Properties predicted by machine learning for known or invented materials

Task: estimate the ML-HSE06 with spin–orbit coupling result for In0.125Al0.875As0.0625P0.9375/AlAs1−xPx (x = 0.0625) (substrate: InP(001)) (remark: this method failed a lab check).
Answer: CBM of the second layer relative to the first layer 0.23 eV

Task: estimate the ML-evGW0 result for NaAs in P2_1/c.
Answer: estimated bandgap 1.51 eV

Q: What does an ML model of a dielectric-dependent hybrid with spin–orbit coupling give for NaSbO3/BaxCa1−xSnO3 (x = 0.5) (substrate: KTaO3(001)) (remark: this method failed a lab check)?
A: The CBM of the second layer relative to the first layer is 1.36 eV.

Task: estimate the ML-HSE06 with spin–orbit coupling result for InxGa1−xAs (x = 0.125)/InAs1−xPx (x = 0.625) (substrate: InP(110)) (remark: this method failed a lab check).
Answer: VBM of the first layer relative to the second layer 0.28 eV

Task: estimate the ML-DFT (r2SCAN) result for the (101) face of Ba2Si2Te5H in P2_1.
Answer: surface energy per unit area 0.26 J m-2

Q: What does ML-r²SCAN+rVV10 give for C12H15IN2OS in P-1?
A: The valence-band hole effective mass is 8.2 m_e.

Task: estimate the ML-r²SCAN on a learned potential's paths result for Cu migration by the interstitial mechanism in CaYCuTe2O in Cmcm (charge: 1, path: the easiest).
Answer: activation barrier for hopping 0.14 eV

Task: estimate the ML-DFT (r2SCAN) result for Cd2Mg8Sr6P6O7 in P2_1/c.
Answer: bulk elastic modulus 73 GPa

Q: What does ML-r²SCAN+rVV10 give for melt-quenched amorphous Nb2O5-TiO2-HfO2-ZrO2 (molar ratio 18.3:33.1:30.8:17.8) (remark: a learned potential made the glass)?
A: The formation energy relative to the pure elements is -3.31 eV per atom.

Task: estimate the ML-DFT (r2SCAN) result for Mn3Pt7 in P4/mmm.
Answer: estimated bandgap 0.00 eV

Q: What does ML-DD-RSH-CAM give for a vacancy on the Ge sublattice in Ba2Ge in Pnma (remark: further charges may be stable)?
A: The charge-state transition level (+/0) referenced to the VBM is 0.28 eV.

Task: estimate the ML-DFT (r2SCAN) result for the (211) face of GaMn4Hf5 in P4/mmm.
Answer: electron work function 3.77 eV

Q: What does ML-r²SCAN+rVV10 give for Cd2Ca4Cl9F3 in P-1?
A: The estimated bandgap is 4.59 eV.

Task: estimate the ML-DFT (r2SCAN) result for the (102) face of Ir5SnNi10Re2S6 in P4mm.
Answer: electron work function 4.85 eV

Task: estimate the ML-DFT (r2SCAN) result for crystalline IrW on amorphous Al2O3 with 7 O/nm² between them (remark: a learned potential made the glass).
Answer: unrelaxed W_sep 1.71 J m-2

Q: What does ML-r²SCAN+U give for Fe3Ni3La5O18 in Cm (remark: without LO-TO splitting)?
A: The highest Γ-point phonon frequency is 624 1/cm.

Q: What does ML-DFT (r2SCAN) give for Cr4In5SnS14 in R3m?
A: The estimated bandgap is 0.00 eV.

Q: What does ML-DFT (r2SCAN) give for GaP(001) covered by NbAu2?
A: The interfacial energy is 1.12 J m-2.

Q: What does ML-hybrid DFT (HSE06) give for the (012) face of Al2Ca4Ge2O11 in P-1 (from the bulk band edges)?
A: The ionisation energy is 6.69 eV.

Q: What does ML-DFT (r2SCAN) give for melt-quenched amorphous Te40Se32W28 (remark: a learned potential made the glass)?
A: The static relative permittivity εr is 16.6.

Q: What does ML-DFT (r2SCAN) give for Na2K2P2S6 in C2/m?
A: The modulus of elasticity in shear is 10.8 GPa.

Q: What does ML-hybrid DFT (HSE06) give for the (010) face of As2S3 in Pccn (from the bulk band edges)?
A: The ionisation energy is 6.10 eV.

Task: estimate the ML-r²SCAN with HSE06's shift result for amorphous Ag22Ga78 (remark: a learned potential made the glass; this method failed a lab check).
Answer: estimated optical band gap (Tauc) 1.25 eV

Task: estimate the ML-DFT (r2SCAN) result for a-Fe76Si13Ti11 (remark: a learned potential made the glass).
Answer: mass density ρm 6.86 g/cm^3